According to ML-r2SCAN+rVV10, amorphous H33B33Pb34 at 2.020 g/cm³ (remark: a learned potential made the glass) has a Young's modulus E of 55 GPa.
According to ML-r2SCAN+rVV10, amorphous Cu82Pb18 oxide (remark: a learned potential made the glass) has a Young's modulus E of 55 GPa.
According to ML-r2SCAN+rVV10, melt-quenched amorphous Al<sub>0.38</sub>La<sub>0.33</sub>Hf<sub>0.29</sub>O<sub>1.645</sub> (remark: a learned potential made the glass) has a Young's modulus E of 111 GPa.
At the ML-r2SCAN+rVV10 level, amorphous Al52Ti22Nb22Sc4 oxide (remark: a learned potential made the glass) shows a Young's modulus E of 129 GPa.
According to ML-r2SCAN+rVV10, melt-quenched amorphous C<sub>0.64</sub>Si<sub>0.32</sub>N<sub>0.04</sub> (2.506 g/cc) (remark: a learned potential made the glass) has a Young's modulus E of 215 GPa.
At the ML-r2SCAN+rVV10 level, melt-quenched amorphous In<sub>24</sub>Se<sub>76</sub> (remark: a learned potential made the glass) shows a Young's modulus E of 23 GPa.
According to ML-r2SCAN+rVV10, melt-quenched amorphous Ge<sub>62</sub>S<sub>22</sub>Sb<sub>6</sub>Ta<sub>10</sub> (remark: a learned potential made the glass) has a Young's modulus E of 67 GPa.
At the ML-DFT-r2SCAN level, melt-quenched amorphous Si<sub>44</sub>W<sub>56</sub> (remark: a learned potential made the glass; the modulus is about 15% above a fully relaxed glass's) shows a Young's modulus E of 222 GPa.
According to ML-r2SCAN+rVV10, melt-quenched amorphous As<sub>36</sub>Ge<sub>35</sub>Se<sub>29</sub> (remark: a learned potential made the glass) has a Young's modulus E of 34 GPa.
At the ML-r2SCAN+rVV10 level, amorphous Sb89Hf11 oxide (remark: a learned potential made the glass) shows a Young's modulus E of 83 GPa.
At the ML-r2SCAN+rVV10 level, amorphous P79B15Zr6 oxide (remark: a learned potential made the glass) shows a Young's modulus E of 56 GPa.
At the ML-r2SCAN+rVV10 level, amorphous Co56Pt44 oxide (remark: a learned potential made the glass) shows a Young's modulus E of 90 GPa.
At the ML-r2SCAN+rVV10 level, amorphous Ti81Ba14B5 oxynitride with 35% N (remark: a learned potential made the glass) shows a Young's modulus E of 119 GPa.
At the ML-r2SCAN+rVV10 level, amorphous Sr66Si34 oxide (remark: a learned potential made the glass) shows a Young's modulus E of 61 GPa.
According to ML-r2SCAN+rVV10, amorphous Ta54Al46 oxide (remark: a learned potential made the glass) has a Young's modulus E of 107 GPa.
At the ML-DFT-r2SCAN level, amorphous Co46B23Mg17Zr14 (remark: a learned potential made the glass; the modulus is about 15% above a fully relaxed glass's) shows a Young's modulus E of 128 GPa.
According to ML-r2SCAN+rVV10, amorphous Hf63Si26Cu11 oxide (remark: a learned potential made the glass) has a Young's modulus E of 116 GPa.
At the ML-r2SCAN+rVV10 level, melt-quenched amorphous H<sub>29</sub>Ta<sub>71</sub> (2.046 g/cc) (remark: a learned potential made the glass) shows a Young's modulus E of 161 GPa.
At the ML-r2SCAN+rVV10 level, melt-quenched amorphous Sb<sub>38</sub>Si<sub>22</sub>Te<sub>40</sub> (remark: a learned potential made the glass) shows a Young's modulus E of 24 GPa.
According to ML-r2SCAN+rVV10, melt-quenched amorphous Te<sub>0.7</sub>Al<sub>0.3</sub>O<sub>1.85</sub> (remark: a learned potential made the glass) has a Young's modulus E of 53 GPa.
According to ML-r2SCAN+rVV10, melt-quenched amorphous Si–C–H (51 at.% Si, 38 at.% C and 11 at.% H, 2.441 g/cc) (remark: a learned potential made the glass) has a Young's modulus E of 183 GPa.
According to ML-r2SCAN+rVV10, amorphous Zn80Mg20 oxide (remark: a learned potential made the glass) has a Young's modulus E of 92 GPa.
According to ML-r2SCAN+rVV10, amorphous As34Sb9Te57 (remark: a learned potential made the glass) has a Young's modulus E of 20 GPa.
At the ML-r2SCAN+rVV10 level, amorphous Ta54Bi46 oxide (remark: a learned potential made the glass) shows a Young's modulus E of 68 GPa.
At the ML-r2SCAN+rVV10 level, melt-quenched amorphous Lu<sub>0.56</sub>Al<sub>0.44</sub>O<sub>1.5</sub> (remark: a learned potential made the glass) shows a Young's modulus E of 126 GPa.
According to ML-r2SCAN+rVV10, amorphous Ni57P43 oxide (remark: a learned potential made the glass) has a Young's modulus E of 72 GPa.
According to ML-r2SCAN+rVV10, amorphous Sn9S44La47 (remark: a learned potential made the glass) has a Young's modulus E of 52 GPa.
According to ML-r2SCAN+rVV10, melt-quenched amorphous In<sub>0.48</sub>Sn<sub>0.29</sub>Ga<sub>0.23</sub>O<sub>1.65</sub> (remark: a learned potential made the glass) has a Young's modulus E of 116 GPa.
At the ML-r2SCAN+rVV10 level, melt-quenched amorphous Ga<sub>0.56</sub>B<sub>0.32</sub>Al<sub>0.07</sub>Sn<sub>0.05</sub>O<sub>1.525</sub> (remark: a learned potential made the glass) shows a Young's modulus E of 95 GPa.
At the ML-r2SCAN+rVV10 level, melt-quenched amorphous Zn<sub>0.39</sub>Mg<sub>0.33</sub>In<sub>0.28</sub>O<sub>1.14</sub> (remark: a learned potential made the glass) shows a Young's modulus E of 106 GPa.
At the ML-r2SCAN+rVV10 level, melt-quenched amorphous Ge<sub>17</sub>S<sub>48</sub>Se<sub>35</sub> (remark: a learned potential made the glass) shows a Young's modulus E of 12 GPa.
At the ML-r2SCAN+rVV10 level, melt-quenched amorphous SiZrPO<sub>x</sub>N<sub>y</sub> (Si:Zr:P = 92:6:2, O:N = 49:51) (remark: a learned potential made the glass) shows a Young's modulus E of 161 GPa.